Estimated by a model fitted to DFT

Ta₂B(211) deposited on Bi₂O₂Se(101)
functional: ML-predicted r2SCAN+rVV10
remark: this method failed a lab check: work of separation
interfacial work of separation: 2.4 J/m2

HfIr₃(111) deposited on Au(111)
functional: ML-predicted r2SCAN+rVV10
interfacial work of separation: 3.7 J/m2

monoclinic Ga₂O₃(100) deposited on MgBe₂N₂(10-11)
functional: ML-predicted r2SCAN+rVV10
interfacial work of separation: 1.6 J/m2

Ni₃Si(110) deposited on SiGe(110)
functional: ML-predicted r2SCAN+rVV10
remark: this method failed a lab check: work of separation
interfacial work of separation: 4 J/m2